Surrogate-model predictions

crystal	space group	system	method	result
monoclinic gallia	-	C–Mn complex (CO–MnGa)	estimated DFT-HSE06	binding energy (positive if they attract) (between neutral defects) 0.36 eV
zircon-type ZrSiO<sub>4</sub>	-	Cd–La complex (CdZr–LaZr)	estimated DFT-HSE06	binding energy (positive if they attract) (Cd_Zr(0) + La_Zr(-1) → Cd_Zr–La_Zr(-1)) 0.35 eV
monoclinic hafnium dioxide	-	Cd–Cr complex (Cd<sub>Hf</sub>–Cr<sub>i</sub>)	ML-DFT-HSE06	binding energy (positive if they attract) (Cd_Hf(-2) + Cr_i(-1) → Cd_Hf–Cr_i(-3)) -0.02 eV
wurtzite gallium(III) nitride	P6<sub>3</sub>mc	C–Zr complex (CN–ZrGa)	surrogate DFT-HSE06	binding energy (positive if they attract) (Fermi level at the conduction band's bottom) 0.5 eV
B4 zinc(II) oxide	-	Al–Ge complex (AlZn–GeZn)	ML-estimated DFT-HSE06	binding energy (positive if they attract) (Al_Zn(+1) + Ge_Zn(0) → Al_Zn–Ge_Zn(+1)) -0.02 eV
zinc-blende gallium(III) phosphide	F-43m	In–H complex (In<sub>Ga</sub>–H<sub>i</sub>)	ML-estimated DFT-HSE06	binding energy (positive if they attract) (between neutral defects) 0.02 eV
m-zirconium oxide	-	Ga–vacancy complex (GaZr–VZr)	ML-estimated DFT-HSE06	binding energy (positive if they attract) (Fermi level at the host's own trapped hole's level) 1.14 eV
cubic diamond (carbon)	-	F–C complex (F<sub>C</sub>–C<sub>i</sub>)	ML-predicted DFT-HSE06	binding energy (positive if they attract) (F_C(-1) + C_i(-1) → F_C–C_i(-2)) 5.81 eV
gallium(III) antimonide-I	-	vacancy–Mn complex (V<sub>Sb</sub>–Mn<sub>i</sub>)	surrogate DFT-HSE06	binding energy (positive if they attract) (v_Sb(+1) + Mn_i(+1) → v_Sb–Mn_i(+2)) 1.12 eV
cubic boron monoarsenide	-	Sr–vacancy complex (SrB–VB)	estimated DFT-HSE06	binding energy (positive if they attract) (Fermi level at the conduction band's bottom) 0.39 eV
bromellite (beryllia)	-	S–Zn complex (SO–ZnBe)	ML-DFT-HSE06	binding energy (positive if they attract) (between neutral defects) 0.39 eV
hafnium zirconate	Pc	Ga–H complex (Ga<sub>Zr</sub>–H<sub>i</sub>), an ordered alloy	surrogate DFT-HSE06	binding energy (positive if they attract) (between neutral defects) 4.98 eV
wurtzite AlN	P63mc	As on N's site next to Ta on Al's site	ML-estimated DFT-HSE06	binding energy (positive if they attract) (between neutral defects) 0.77 eV
bixbyite indium sesquioxide	-	Si–Ti complex (SiIn–TiIn)	estimated DFT-HSE06	binding energy (positive if they attract) (Fermi level at mid-gap) -0.03 eV
zinc-blende gallium(III) arsenide	-	Li–Te complex (LiGa–TeAs)	ML-estimated DFT-HSE06	binding energy (positive if they attract) (Li_Ga(-2) + Te_As(+1) → Li_Ga–Te_As(-1)) 0.98 eV
diamond-cubic Ge	Fd-3m	Be on Ge's site next to interstitial F	estimated DFT-HSE06	binding energy (positive if they attract) (Fermi level at the conduction band's bottom) -0.01 eV
rutile germanium oxide	P4<sub>2</sub>/mnm	Li–Zr complex (LiGe–ZrGe)	ML-predicted DFT-HSE06	binding energy (positive if they attract) (Li_Ge(0) + Zr_Ge(0) → Li_Ge–Zr_Ge(0)) 0.48 eV
α-quartz silicon dioxide	-	Na–O complex (Na<sub>i</sub>–O<sub>i</sub>)	ML-estimated DFT-HSE06	binding energy (positive if they attract) (Fermi level at the conduction band's bottom) 0.89 eV
zinc-blende SiGe	F-43m	C on Si's site next to interstitial Mn, an ordered alloy	ML-estimated DFT-HSE06	binding energy (positive if they attract) (between neutral defects) 0.37 eV
2H-MoS2	P63/mmc	Sn on Mo's site next to Ti on Mo's site	surrogate DFT-HSE06	binding energy (positive if they attract) (Sn_Mo(0) + Ti_Mo(0) → Sn_Mo–Ti_Mo(0)) 0.09 eV
theta-aluminium oxide	C2/m	Ga–N complex (GaAl–NO)	surrogate DFT-HSE06	binding energy (positive if they attract) (between neutral defects) 0.05 eV
h-boron nitride	P6<sub>3</sub>/mmc	O–Co complex (O<sub>N</sub>–Co<sub>i</sub>)	estimated DFT-HSE06	binding energy (positive if they attract) (O_N(0) + Co_i(-1) → O_N–Co_i(-1)) 1.6 eV
A-lanthanum(III) oxide	-	Cl–Ge complex (ClO–GeLa)	surrogate DFT-HSE06	binding energy (positive if they attract) (Fermi level at mid-gap) 0.89 eV
zinc-blende ZnS	F-43m	Re on Zn's site next to a vacancy of Zn	ML-predicted DFT-HSE06	binding energy (positive if they attract) (between neutral defects) 2.86 eV
zinc-blende InP	F-43m	Al on In's site next to Si on P's site	ML-estimated DFT-HSE06	binding energy (positive if they attract) (Fermi level at mid-gap) -0.01 eV
C-type scandium(III) oxide	-	Ta–vacancy complex (TaSc–VSc)	ML-DFT-HSE06	binding energy (positive if they attract) (between neutral defects) 6.98 eV
alpha-SnO	P4/nmm	vacancy of Sn next to interstitial Fe	ML-predicted DFT-HSE06	binding energy (positive if they attract) (between neutral defects) 3.57 eV
tetragonal strontium titanium oxide	-	Ge–Si complex (GeTi–SiSr)	ML-predicted DFT-HSE06	binding energy (positive if they attract) (Ge_Ti(0) + Si_Sr(0) → Ge_Ti–Si_Sr(0)) -0.04 eV
rutile (titania)	-	Mn–Zn complex (MnTi–ZnTi)	estimated DFT-HSE06	binding energy (positive if they attract) (Mn_Ti(-1) + Zn_Ti(-2) → Mn_Ti–Zn_Ti(-3)) -0.08 eV
4H-SiC	P63mc	Se on C's site next to interstitial K	estimated DFT-HSE06	binding energy (positive if they attract) (Fermi level at mid-gap) -0.87 eV